Surrogate-model predictions

With estimated DFT-HSE06, we obtain for the Na_Hf–Ni_i pair in baddeleyite-type HfO2 (remark: shallow levels aren't counted) a (2−/−) double acceptor level above the valence band of 3.08 eV. With estimated DFT-HSE06, we obtain for P on O's site next to interstitial H in alpha-quartz SiO2 (P3221) (remark: shallow levels aren't counted) a (0/+) donor level above the valence band of 1.95 eV. Calculations on Ge on Hf's site next to interstitial O in HfZrO4 (Pc) (an ordered alloy) with ML-estimated DFT-HSE06 (remark: shallow levels aren't counted) yield a (2−/0) transition level above the valence band of 2.32 eV. With ML-estimated DFT-HSE06, we obtain for the S_O–Co_i pair in monoclinic ZrO2 (remark: shallow levels aren't counted) an acceptor ionization energy (−/0) of 4.7 eV. Calculations on the F_C–Mg_Si pair in 4H-SiC with ML-estimated DFT-HSE06 (remark: shallow levels aren't counted) yield a (0/+) donor level above the valence band of 1.83 eV. With ML-estimated DFT-HSE06, we obtain for the Si_Al–Cr_i pair in α-Al2O3 (remark: shallow levels aren't counted) a (2+/3+) triple donor level above the valence band of 3.02 eV. Calculations on the C_N–F_i pair in BN (No. 216) with ML-estimated DFT-HSE06 (remark: shallow levels aren't counted) yield a (+/2+) double donor level above the valence band of 0.11 eV. Calculations on the Ga_In–Ga_P pair in InP with ML-DFT-HSE06 (remark: shallow levels aren't counted) yield a (2+/4+) transition level above the valence band of 0.04 eV. With ML-estimated DFT-HSE06, we obtain for the Mo_W–Re_W pair in 2H-WSe2 (remark: shallow levels aren't counted) an acceptor ionization energy (−/0) of 1.44 eV. Calculations on the As_O–Ti_Ga pair in β-Ga2O3 (No. 12) with estimated DFT-HSE06 (remark: shallow levels aren't counted) yield a (0/+) donor level above the valence band of 2.08 eV. Calculations on Cr on Ge's site next to interstitial Co in zinc-blende SiGe (F-43m) (an ordered alloy) with ML-estimated DFT-HSE06 (remark: shallow levels aren't counted) yield a (0/+) donor level above the valence band of 0.99 eV. Calculations on the Si_Sn–W_Sn pair in tetragonal rutile SnO2 with estimated DFT-HSE06 (remark: shallow levels aren't counted) yield a (+/2+) double donor level above the valence band of 2.39 eV.